Estimated by a model fitted to DFT

With surrogate r2SCAN+rVV10, we obtain for tetragonal diiron boride (101) with a cubic terbium arsenide (100) overlayer a work of separation of 2.21 J/m².
With surrogate r2SCAN+rVV10, we obtain for tetragonal AgIn5Se8 (001) with a tetragonal calcium hydride iodide (001) overlayer a work of separation of 0.3 J/m².
Calculations on cubic lanthanum nitride (100) with a cubic aluminum (100) overlayer with surrogate r2SCAN+rVV10 (remark: this method failed a lab check: work of separation) yield a work of separation of 1.36 J/m².
With surrogate r2SCAN+rVV10, we obtain for P63/mcm Hf5Si3(0001) on P63/mmc Ti(0001) a work of separation of 4.23 J/m².
Calculations on orthorhombic silver sulfate (011) with a rhombohedral barium titanate (11-20) overlayer with surrogate r2SCAN+rVV10 yield a work of separation of 1.33 J/m².
With surrogate r2SCAN+rVV10, we obtain for cubic Mo3Ga (100) with a cubic zirconium nitride (100) overlayer a work of separation of 2.98 J/m².
With surrogate r2SCAN+rVV10, we obtain for orthorhombic CsCuO (100) with a hafnium oxide (010) (Pbca) overlayer a work of separation of 1.29 J/m².
With surrogate r2SCAN+rVV10, we obtain for cubic ZrCoBi (100) with a cubic germanium telluride (100) overlayer a work of separation of 1.96 J/m².
With surrogate r2SCAN+rVV10, we obtain for tetragonal thulium oxyiodide (001) with a cubic TiPtSn (100) overlayer a work of separation of 0.54 J/m².
With surrogate r2SCAN+rVV10, we obtain for P6/mmm NdGa2(10-11) on I4/mcm CuAl2(101) a work of separation of 2.18 J/m².
Calculations on hexagonal thallium indium disulfide (0001) with a hexagonal dihafnium sulfide (0001) overlayer with surrogate r2SCAN+rVV10 (remark: this method failed a lab check: work of separation) yield a work of separation of 0.83 J/m².
Calculations on hexagonal beryllium (10-11) with a cubic LuIr2 (111) overlayer with surrogate r2SCAN+rVV10 yield a work of separation of 4.4 J/m².
With surrogate r2SCAN+rVV10, we obtain for P4/mmm MnPd(101) on Cmcm ZrSi2(021) a work of separation of 3.07 J/m².
With surrogate r2SCAN+rVV10, we obtain for Pm-3m ScAl3(110) on Fm-3m SrCl2(111) (remark: this method failed a lab check: work of separation) a work of separation of 0.4 J/m².
Calculations on cubic gadolinium stannate (110) with a trigonal tellurium (10-10) overlayer with surrogate r2SCAN+rVV10 yield a work of separation of 0.31 J/m².
With surrogate r2SCAN+rVV10, we obtain for trigonal zirconium ditelluride (0001) with a tetragonal Y2BiO2 (101) overlayer a work of separation of 0.75 J/m².